Estimates for ideal, clean interfaces

P-6m2 TaN(10-10) on P4/mmm MnPt(001) / estimated r²SCAN+rVV10 / separation work: 3.6 J m⁻²
ZnSe(110)/WS2(0001) interface / estimated r²SCAN+rVV10 / separation work: 0.25 J m⁻²
Cu2SnTe3(121)/IrGe(011) interface / estimated r²SCAN+rVV10 / separation work: 1.57 J m⁻²
calcium hexaboride-type YB6(111) covered by Os(0001) / estimated r²SCAN+rVV10 (remark: this method has passed no lab check, and failed one on pairs that react) / ideal work of separation (W_sep): 3.5 J m⁻²
TaB2(10-12)/YMg(100) interface / estimated r²SCAN+rVV10 / separation work: 3.4 J m⁻²
A15 W(100)/Lu2WO6(101) interface / estimated r²SCAN+rVV10 (remark: this method failed a lab check: work of separation) / separation work: 2.63 J m⁻²
Ni3Si(110)/SiO2(101) (P4_12_12) interface / estimated r²SCAN+rVV10 (remark: this method failed a lab check: work of separation) / separation work: 2.5 J m⁻²
Pnnm CrB4(001) on I4/mcm W2B(211) / estimated r²SCAN+rVV10 / separation work: 5.1 J m⁻²
MnAs(10-10)/MgB4(100) interface / estimated r²SCAN+rVV10 (remark: this method failed a lab check: work of separation) / separation work: 1.07 J m⁻²
RuO2(110)/TaB(010) interface / estimated r²SCAN+rVV10 / separation work: 5.29 J m⁻²
YbSi2(10-11)/CoGe(100) interface / estimated r²SCAN+rVV10 / separation work: 2.47 J m⁻²
ZrB12(110)/Ti2AlN(0001) interface / estimated r²SCAN+rVV10 / separation work: 5.65 J m⁻²